crystal & functional & remark & work of separation [J/m2] \\
\hline
P4/mbm Nb3Si2(100) on Pnma Ca2Si(100) & ML-r2SCAN+rVV10 & this method failed a lab check & 2.12 \\
Im-3m Nb(110) on C2/c SrAl4O7(100) & ML-r2SCAN+rVV10 & this method failed a lab check & 1.23 \\
film of half-Heusler ZrCoBi(110) on orthorhombic SrHfO$_3$(010) & ML-r2SCAN+rVV10 & this method failed a lab check & 1.46 \\
film of orthorhombic P$_2$O$_5$(100) on rhombohedral AlF$_3$(01$\bar{1}$2) & ML-r2SCAN+rVV10 & this method failed a lab check & 0.49 \\
film of TiO$_2$(101) [I4$_1$/amd] on fcc Cu(110), fit 4 & ML-r2SCAN+rVV10 & this method failed a lab check & 1.16 \\
Fm-3m PbSe(111) on Fd-3m Si(100), fit 4 & ML-r2SCAN+rVV10 & this method failed a lab check & 1.02 \\
film of bcc Li(100) on rhombohedral Ti$_8$C$_5$(01$\bar{1}$2) & ML-r2SCAN+rVV10 & this method failed a lab check & 1.79 \\
film of cubic LaSn$_3$(110) on tetragonal Pd$_4$Se(100) & ML-r2SCAN+rVV10 & this method failed a lab check & 3.19 \\
film of tetragonal Nb$_3$B$_2$(110) on PuBr3-type DyCl$_3$(001) & ML-r2SCAN+rVV10 & this method failed a lab check & 0.90 \\
Fm-3m Cu(100) on F-43m InP(110) & ML-r2SCAN+rVV10 & this method failed a lab check & 1.82 \\
Cmcm ScSi(001) on P63/mmc C(0001) & ML-r2SCAN+rVV10 & this method failed a lab check & 0.46 \\
Pb(111) [Fm3̄m]/Tl₂PtCl₆(111) [Fm3̄m] interface & ML-r2SCAN+rVV10 & this method failed a lab check & 0.51 \\
film of cubic Ge(110) on cubic ScAuSn(110) & ML-r2SCAN+rVV10 & this method failed a lab check & 2.13 \\
film of tetragonal TlInSe$_2$(100) on antifluorite Ir$_2$P(100) & ML-r2SCAN+rVV10 & this method failed a lab check & 2.25 \\
film of zircon-type YVO$_4$(100) on tetragonal CuInS$_2$(110) & ML-r2SCAN+rVV10 & this method failed a lab check & 0.70 \\
P4/nmm SrTiN2(001) on Pnma Sr2Si(001) & ML-r2SCAN+rVV10 & this method failed a lab check & 0.86 \\
film of orthorhombic Ta$_3$N$_5$(110) on cubic SrZrO$_3$(100) & ML-r2SCAN+rVV10 & this method failed a lab check & 2.00 \\
film of orthorhombic Zn$_2$SnO$_4$(101) [spinel (111)] on rhombohedral BiAlO$_3$(11$\bar{2}$0) & ML-r2SCAN+rVV10 & this method failed a lab check & 1.67 \\
film of MoSi2-type OsAl$_2$(001) on rock-salt LiH(100) & ML-r2SCAN+rVV10 & this method failed a lab check & 1.00 \\
film of CsCl-type TmTl(111) on rock-salt InTe(110), fit 2 & ML-r2SCAN+rVV10 & this method failed a lab check & 1.92 \\
film of cubic ZnS(111)B on zinc-blende ZnTe(110) & ML-r2SCAN+rVV10 & this method failed a lab check & 0.49 \\
film of monoclinic TaSb$_2$(001) on trigonal MgO$_2$H$_2$(0001) & ML-r2SCAN+rVV10 & this method failed a lab check & 0.61 \\
film of cubic CoSi(100) on cubic BaO(100) & ML-r2SCAN+rVV10 & this method failed a lab check & 1.24 \\
Pnma SrNbO3(010) on Fm-3m CsF(100), fit 2 & ML-r2SCAN+rVV10 & this method failed a lab check & 1.52 \\